The following values are all machine-learning estimates of the named functional's results, rather than calculations or measurements. Some random noise has been added.

What does ML-hybrid DFT (HSE06) give for the complex binding energy (sum of the two neutral formation energies minus that of the neutral pair) of Zr substituting for Mo in the first coordination shell of one Ru atom in place of a host Mo atom in single-layer MoS2? 1.4 eV.
Using ML-hybrid DFT (HSE06), we find that the complex binding energy (neutral pair from neutral constituents, energy cost of separating the pair) for a complex of a Bi substitutional on O and a vanadium interstitial defect in hexagonal lanthanum oxide is 3.9 eV.
According to ML-hybrid DFT (HSE06), the binding energy of the complex (positive = bound) for neutral defects for a bismuth–platinum defect pair (Bi_O–Pt_Si) in quartz (SiO₂) (P3₂21) equals 4.0 eV.
The ML-hybrid DFT (HSE06) data give the association energy (positive means attraction) for neutral defects for a vanadium interstitial neighboring a substitutional selenium atom in cubic diamond (C) as about 1.7 eV.
Going by ML-hybrid DFT (HSE06), the binding energy (positive if they attract) (between neutral defects) for the H–Na complex (H_O–Na_i) in cubic indium oxide should be about 0.9 eV.
Evaluating the association energy (neutral pair from neutral constituents, positive = bound) for Ta<sub>Hf</sub>-F<sub>O</sub> in HZO (Pc, modeled as an ordered alloy) with ML-hybrid DFT (HSE06) gives 0.7 eV.
The defect-pair binding energy (all species neutral, positive for attraction) that ML-hybrid DFT (HSE06) assigns to Fe occupying one Te site paired with an added W atom on top of the layer at nearest-neighbour distance in single-layer MoTe2 is 1.41 eV.
According to ML-hybrid DFT (HSE06), the binding energy (positive if they attract) (between neutral defects) for Na on Ga's site next to Se on N's site in wurtzite GaN (P63mc) equals 3.46 eV.
This section concerns the nearest-neighbour pair of the Si_Se substitutional defect and an extra Ta atom on the monolayer in single-layer MoSe2, whose defect binding energy (pair and separate parts all uncharged, positive means bound) in ML-hybrid DFT (HSE06) is about 0.4 eV.
With exchange and correlation described by ML-hybrid DFT (HSE06), the pair binding energy for neutral defects (> 0 is attractive) for the Sr–Na complex (Sr_B–Na_B) in c-BN is 0.8 eV.
For the binding energy of the complex (> 0 is attractive) for neutral pair from neutral constituents for Cd on Sr's site next to interstitial Al in tetragonal SrTiO3 (I4/mcm), the ML-hybrid DFT (HSE06) value is 2.6 eV.
Within the ML-hybrid DFT (HSE06) approximation, the pair dissociation energy (energy needed to split the neutral pair into isolated neutral defects) for a vacant Te site in single-layer MoTe2 after capturing a single Al adatom takes the value 2.93 eV.
For the Ag-H pair (Ag_i–H_i) in tetragonal HfSiO4 (I4_1/amd), the pairing energy (neutral pair from neutral constituents, energy released on pairing) expected from ML-hybrid DFT (HSE06) is 0.8 eV.
Modelling a complex of substitutional Sc on the Ti site and an O vacancy defect (ScTi–VO) in anatase titanium dioxide (I4_1/amd) with ML-hybrid DFT (HSE06), one finds that the binding energy of the complex (neutral pair from neutral constituents, isolated defects minus complex) is about 2.5 eV.
System: the C_{O}–C_{O} complex in MgO (Fm-3m); functional: ML-hybrid DFT (HSE06); binding energy for neutral defects (positive means attraction): 1.4 eV.
Our ML-hybrid DFT (HSE06) estimate of the binding energy E_b for neutral pair from neutral constituents (positive = bound) for the tungsten-tungsten pair (W_Al–Wᵢ) in aluminum nitride (AlN) is about 0.5 eV.
Applied to the complex formed by a B interstitial and a substitutional Fe impurity at the Hf site (B(i)–Fe(Hf)) in monoclinic HfO2, ML-hybrid DFT (HSE06) gives the binding energy (positive if they attract) (between neutral defects) as 6.5 eV.
The pairing energy (positive if bound) for neutral pair from neutral constituents obtained with ML-hybrid DFT (HSE06) for a fluorine atom occupying an oxygen lattice site neighboring a nitrogen atom occupying an oxygen lattice site in bromellite (BeO) is about 6.0 eV.
